Estimated by a model fitted to DFT

compound; space group; case; method; remark; E_CBM - E(2+/+) [eV]
HfO₂ (hafnium dioxide); Pca2₁; (Nᵢ–V_Hf) defect complex; estimated hybrid DFT (HSE06); shallow levels aren't counted; 4.92